Estimated by a model fitted to DFT

[ML-r2SCAN+rVV10] Fm-3m Rh(111) on Fm-3m Pb(110): W_sep = 2.69 J/m^2